Approximate values from a learned model for materials that may not exist

Calculations on the junction between InxGa1−xSb (x = 0.625) and AlAs1−xSbx (x = 0.5), (001) orientation, at the in-plane lattice constant of In0.25Al0.75Sb with ML-HSE06 + spin-orbit coupling (remark: this method failed a lab check) yield a hole barrier from the first layer into the second of 0.54 eV. With ML-HSE06 + spin-orbit coupling, we obtain for the junction between InxGa1−xAs (x = 0.4375) and Zn0.5625Cd0.4375S0.8125Te0.1875, (001) orientation, at the in-plane lattice constant of AlAs0.6875Sb0.3125 (remark: this method failed a lab check) a hole barrier from the first layer into the second of 0.79 eV. Calculations on the junction between ZnTe and In0.9375Ga0.0625As0.3125P0.6875, (001) orientation, at the in-plane lattice constant of GaAs with ML-HSE06 + spin-orbit coupling (remark: this method failed a lab check) yield a hole barrier from the first layer into the second of 0.44 eV. With ML-HSE06 + spin-orbit coupling, we obtain for the junction between Ge and Si1−xGex (x = 0.34375), (001) orientation, at the in-plane lattice constant of GaAs (remark: this method failed a lab check) a hole barrier from the first layer into the second of 0.43 eV. With ML-HSE06 + spin-orbit coupling, we obtain for the junction between GaSb and In0.625Ga0.375As0.5Sb0.5, (110) orientation, at the in-plane lattice constant of AlSb (remark: this method failed a lab check) a hole barrier from the first layer into the second of 0.25 eV. With ML-HSE06 + spin-orbit coupling, we obtain for the junction between GaAs and GaAs1−xSbx (x = 0.9375), (001) orientation, at the in-plane lattice constant of In0.125Ga0.875As (remark: this method failed a lab check) a hole barrier from the first layer into the second of -0.99 eV. With ML-HSE06 + spin-orbit coupling, we obtain for GaAs0.75Sb0.25/InSb on GaAs0.25Sb0.75(001) (remark: this method failed a lab check) a hole barrier from the first layer into the second of -0.63 eV. Calculations on the junction between InAs and GaAs1−xSbx (x = 0.125), (001) orientation, at the in-plane lattice constant of Al0.5Ga0.5As with ML-HSE06 + spin-orbit coupling (remark: this method failed a lab check) yield a hole barrier from the first layer into the second of 0.15 eV. With ML-HSE06 + spin-orbit coupling, we obtain for the junction between InxGa1−xAs (x = 0.6875) and In0.5625Al0.4375As0.875Sb0.125, (001) orientation, at the in-plane lattice constant of InP (remark: this method failed a lab check) a hole barrier from the first layer into the second of 0.06 eV. With ML-HSE06 + spin-orbit coupling, we obtain for the junction between InAs1−xPx (x = 0.1875) and InxAl1−xAs (x = 0.3125), (001) orientation, at the in-plane lattice constant of AlAs0.375Sb0.625 (remark: this method failed a lab check) a hole barrier from the first layer into the second of 0.19 eV. With ML-HSE06 + spin-orbit coupling, we obtain for the junction between ZnS1−xTex (x = 0.3125) and HgxMg1−xS (x = 0.125), (001) orientation, at the in-plane lattice constant of Si0.25Ge0.75 (remark: this method failed a lab check) a hole barrier from the first layer into the second of 1.57 eV. Calculations on the junction between GaAs1−xPx (x = 0.625) and AlP, (001) orientation, at the in-plane lattice constant of GaAs0.875P0.125 with ML-HSE06 + spin-orbit coupling (remark: this method failed a lab check) yield a hole barrier from the first layer into the second of 0.75 eV. Calculations on the junction between Hg0.4375Zn0.5625S0.5Se0.5 and ZnxCd1−xSe (x = 0.8125), (001) orientation, at the in-plane lattice constant of InP with ML-HSE06 + spin-orbit coupling (remark: this method failed a lab check) yield a hole barrier from the first layer into the second of 0.00 eV. With ML-HSE06 + spin-orbit coupling, we obtain for the junction between In0.8125Ga0.1875As0.625Sb0.375 and Zn0.125Cd0.6875Mg0.1875Se, (001) orientation, at the in-plane lattice constant of In0.3125Al0.6875As0.4375Sb0.5625 (remark: this method failed a lab check) a hole barrier from the first layer into the second of 1.35 eV. Calculations on the junction between GaAs1−xSbx (x = 0.9375) and In0.1875Al0.8125As0.75Sb0.25, (001) orientation, at the in-plane lattice constant of GaAs with ML-HSE06 + spin-orbit coupling (remark: this method failed a lab check) yield a hole barrier from the first layer into the second of 1.05 eV. Calculations on Si0.125Ge0.875/Si0.78125Ge0.21875 on Si0.25Ge0.75(001) with ML-HSE06 + spin-orbit coupling (remark: this method failed a lab check) yield a hole barrier from the first layer into the second of 0.42 eV. Calculations on the junction between InP and CdS1−xTex (x = 0.1875), (001) orientation, at the in-plane lattice constant of InP with ML-HSE06 + spin-orbit coupling (remark: this method failed a lab check) yield a hole barrier from the first layer into the second of 0.28 eV. Calculations on the junction between Ge and Si1−xGex (x = 0.28125), (110) orientation, at the in-plane lattice constant of Si with ML-HSE06 + spin-orbit coupling (remark: this method failed a lab check) yield a hole barrier from the first layer into the second of 0.79 eV. With ML-HSE06 + spin-orbit coupling, we obtain for In0.8125Ga0.1875As0.75Sb0.25/In0.5625Al0.25Ga0.1875As0.8125P0.1875 on In0.625Al0.375As(001) (remark: this method failed a lab check) a hole barrier from the first layer into the second of 0.55 eV. With ML-HSE06 + spin-orbit coupling, we obtain for In0.5Al0.5As0.375P0.625/In0.375Ga0.625P on GaAs(001) (remark: this method failed a lab check) a hole barrier from the first layer into the second of -0.03 eV. Calculations on CdTe/Cd0.6875Mg0.3125Se0.1875Te0.8125 on CdTe(001) with ML-HSE06 + spin-orbit coupling (remark: this method failed a lab check) yield a hole barrier from the first layer into the second of 0.22 eV. Calculations on the junction between MgSe1−xTex (x = 0.0625) and InxGa1−xAs (x = 0.625), (001) orientation, at the in-plane lattice constant of Zn0.8125Mg0.1875Te with ML-HSE06 + spin-orbit coupling (remark: this method failed a lab check) yield a hole barrier from the first layer into the second of -1.51 eV. Calculations on the junction between InxAl1−xAs (x = 0.5) and In0.125Al0.3125Ga0.5625Sb, (110) orientation, at the in-plane lattice constant of GaP with ML-HSE06 + spin-orbit coupling (remark: this method failed a lab check) yield a hole barrier from the first layer into the second of -1.16 eV. With ML-HSE06 + spin-orbit coupling, we obtain for the junction between InxAl1−xP (x = 0.375) and ZnSe1−xTex (x = 0.25), (001) orientation, at the in-plane lattice constant of In0.25Al0.75As (remark: this method failed a lab check) a hole barrier from the first layer into the second of -0.14 eV.